MgFeCu<sub>2</sub> in I-4m2, tetragonal / ML-r²SCAN / formation energy with SOC: 0.07 eV per atom
Ba6IrZn in C2/m / ML-r2SCAN+rVV10 / formation energy with SOC: -0.11 eV per atom
ordered BaSrGaSbTe<sub>2.5</sub>S<sub>2.5</sub> in Pnma, orthorhombic / ML-r2SCAN+rVV10 / formation energy with SOC: -1.33 eV per atom
Rb2TiCr3S6O6 in P1 / ML-r²SCAN / formation energy with SOC: -1.71 eV per atom
Ti6ZnIn in P4/mmm / ML-r²SCAN / formation energy with SOC: -0.14 eV per atom
Ni<sub>3</sub>Sb<sub>2</sub>PF<sub>15</sub> in Cmce, orthorhombic / ML-r2SCAN+U / formation energy with SOC: -2.45 eV per atom
Hg(PF<sub>6</sub>)Br in P1, triclinic / ML-r2SCAN+rVV10 / formation energy with SOC: -2.27 eV per atom
Sc<sub>4</sub>Nb<sub>5</sub>Cu<sub>2</sub>Re<sub>3</sub>Ni<sub>18</sub> in Amm2, orthorhombic / ML-r²SCAN / formation energy with SOC: -0.29 eV per atom
Sr<sub>2</sub>CoSbO<sub>6</sub> in P2<sub>1</sub>/m, monoclinic / ML-r2SCAN+U / formation energy with SOC: -2.28 eV per atom
NbW4Mo5 in P4/mmm / ML-r²SCAN / formation energy with SOC: -0.02 eV per atom
MgIr<sub>5</sub>PtZnGa<sub>4</sub> in Imm2, orthorhombic / ML-r²SCAN / formation energy with SOC: -0.43 eV per atom
HgNi5O6 in R-3m / ML-r2SCAN+U / formation energy with SOC: -1.04 eV per atom